A fitted model's guesses (not first-principles results):

ML-r2SCAN+rVV10 run on CdCu12Pd3O16 (010) (Cmmm, #65) finished: IP = 5.27 eV
ML-r2SCAN with HSE06 band edges run on La2Hf2O7 (Fd-3m, #227), Cl-on-O substitution (Cl_O), in the growth that favours it most (remark: further charges may be stable) finished: midgap formation energy = 0.69 eV
ML-r2SCAN+rVV10 with HSE06 band edges run on film of Au (001) on TiO2-terminated SrTiO3 (001) finished: n-type barrier height = 0.68 eV
ML-HSE06 hybrid DFT run on amorphous Al46Ti45Se9 oxide (remark: a learned potential made the glass) finished: estimated energy gap including band tails = 4.08 eV
ML-r2SCAN meta-GGA run on Ti5Fe4Zn (P4/mmm) finished: estimated E_gap = 0.00 eV
ML-r2SCAN meta-GGA run on Mn2Nb3FeSi4 (P4_2/mmc, #131), Fe and Si on each other's sites, charge: 0 finished: antisite pair formation energy (nearby sites) = 1.43 eV
ML-HSE06 hybrid DFT run on Cs3GeTe3 (010) (P2_1/c, #14), from the bulk band edges finished: IP = 3.59 eV
ML-r2SCAN+rVV10 with HSE06 band edges run on Hg2PtO4 (Fddd), Al on Pt's site (remark: further charges may be stable) finished: E(0/-1) - E_VBM = 0.44 eV
ML-r2SCAN meta-GGA run on ErNi2Be2 (11-1) (C2/c, #15) finished: vacuum work function = 3.51 eV
ML-RPBE run on LaYPt2 (R-3), (0001) surface finished: N adsorption energy (RPBE) = -0.45 eV
ML-r2SCAN and HSE06 run on Sr2Mg(PO4)2 (C2/m, #12) finished: electronic contribution to the dielectric constant = 2.59
an ML model of a dielectric-dependent hybrid+SOC run on β-Al1.25In0.5Ga0.25O3/β-Al0.75In0.5Ga0.75O3 heterojunction, strained to β-Al0.25In0.25Ga1.5O3 (−201) (remark: this method failed a lab check) finished: hole barrier from β-Al1.25In0.5Ga0.25O3 into β-Al0.75In0.5Ga0.75O3 = -0.20 eV
ML-HSE06 hybrid DFT run on Sc4PoTe2N2 (P-1, #2) finished: estimated E_gap = 0.83 eV
ML-r2SCAN+rVV10 run on Sr3Sn3P3S4O9 (P-1, #2) (remark: without LO-TO splitting) finished: maximum zone-center phonon frequency (no LO-TO splitting) = 1093 cm-1
ML-r2SCAN+rVV10 with HSE06 band edges run on monolayer TiS3 on Al(110) (remark: this method failed a lab check) finished: n-type barrier height = 0.12 eV
an ML model of a dielectric-dependent hybrid+SOC run on β-Al0.25In0.25Ga1.5O3/β-Ga0.5Al1.5O3 heterojunction, strained to β-AlGaO3 (010) (remark: this method failed a lab check) finished: electron barrier from β-Al0.25In0.25Ga1.5O3 into β-Al1.5Ga0.5O3 = 1.63 eV
ML-r2SCAN with hybrid band edges run on amorphous Nb0.8Ti0.2O2.4 on 4H-SiC (remark: a learned potential made the glass; this method failed a lab check) finished: electron tunneling barrier = -0.20 eV
ML-r2SCAN meta-GGA run on Al10Ti (C2/m) finished: modulus of rigidity (G) = 45.6 GPa
ML-r2SCAN meta-GGA run on Mg15LaHf15AsO48 (P1) finished: estimated E_gap = 3.63 eV
ML-r2SCAN meta-GGA run on La6Y3Zn15Ag3Pt11 (P4mm) finished: modulus of rigidity (G) = 25.5 GPa
ML-r2SCAN meta-GGA run on Ag3Y in contact with a-HfO2 (remark: a learned potential made the glass) finished: work of separation W_sep without relaxation = 2.30 J m-2
ML-r2SCAN meta-GGA run on CsNaMoS4 (P21/m), (001) surface finished: IP = 5.06 eV
an ML model of the study of a defect (r2SCAN, against HSE06's band edges) run on TiSi16C15 (Cm, #8), Cr-on-Ti substitution (Cr_Ti) (remark: further charges may be stable) finished: formation energy of the defect with the Fermi level at mid-gap, under growth conditions that favour it = 0.15 eV
ML-r2SCAN meta-GGA run on CaNbAs3 (Pm-3m), neutral Ca vacancy, Ca-rich finished: formation enthalpy = 2.59 eV
ML-r2SCAN meta-GGA run on Au2NbAl (P4/mmm, #123) finished: ħω_p = 6.21 eV
ML-r2SCAN+rVV10 with HSE06 band edges run on Cu2InAlTe4 (I-4), Mg on Al's site, in the growth that favours it most (remark: further charges may be stable) finished: midgap formation energy = -0.03 eV
ML-r2SCAN meta-GGA run on La3CuGeS7 (P2_1, #4) finished: electronic contribution to the dielectric constant = 6.75
ML-r2SCAN meta-GGA run on NaLa3CdO6 (11-26) (R-3c, #167) finished: surface energy = 1.01 J m-2
ML-r2SCAN meta-GGA run on Mg6ReO8 (Fm-3m, #225) finished: E_form = -2.62 eV atom⁻¹
an ML model of a dielectric-dependent hybrid+SOC run on β-Al0.5In0.25Ga1.25O3/β-Ga1.5In0.5O3 heterojunction, strained to β-Al1.5In0.25Ga0.25O3 (−201) (remark: this method failed a lab check) finished: electron barrier from β-Al0.5In0.25Ga1.25O3 into β-In0.5Ga1.5O3 = -0.47 eV
ML-r2SCAN+rVV10 run on ML GeS supported on HfTe2 finished: ideal work of separation (unrelaxed) = 0.27 J m-2
ML-r2SCAN meta-GGA run on Ni3PdSn4 (P4/mmm, #123) finished: estimated E_gap = 0.00 eV